Machine-learning estimates, not calculations

crystal & functional & remark & ideal work of separation [J m⁻²] \\
\hline
Ru(0001) on RuSi(110) (caesium chloride structure) & estimated r²SCAN+rVV10 & this method has passed no lab check, and failed one on pairs that react & 4.8 \\
I4/mcm CuAl2(101) on P63/mmc Mg(10-11) & estimated r²SCAN+rVV10 & - & 1.8 \\
Pbam Ru5Si3(010) on Fd-3m Ge(111) & estimated r²SCAN+rVV10 & this method failed a lab check: work of separation & 2.7 \\
tetragonal CdSnP$_2$(100) on top of cubic SrZrO$_3$(100) & estimated r²SCAN+rVV10 & - & 0.6 \\
Cd(0001) on BeAl2O4(101) (olivine structure) & estimated r²SCAN+rVV10 & this method failed a lab check: a work of adhesion's change between two substrates & 0.7 \\
L12 CuAu$_3$(100) on top of hexagonal InGaO$_3$(11-20) & estimated r²SCAN+rVV10 & this method failed a lab check: work of separation & 1.5 \\
α-Mg$_3$Sb$_2$(10-11) on top of rhombohedral TlSbTe$_2$(01-12) & estimated r²SCAN+rVV10 & - & 0.5 \\
1T'-MoTe$_2$(001) on top of PbFCl-type BaHCl(001) & estimated r²SCAN+rVV10 & this method failed a lab check: work of separation & 0.2 \\
Ca(001)/KMgF$_3$(110) (cubic perovskite structure) stack & estimated r²SCAN+rVV10 & this method failed a lab check: a work of adhesion's change between two substrates & 0.6 \\
D0a TaNi$_3$(001) on top of CsCl-type NdHg(110) & estimated r²SCAN+rVV10 & - & 3 \\
cubic Ca(100) on top of perovskite YScO$_3$(001) & estimated r²SCAN+rVV10 & this method failed a lab check: work of separation & 1.3 \\
I4/mmm TiAl3(112) on Cmcm HfSi2(010) & estimated r²SCAN+rVV10 & - & 3.6 \\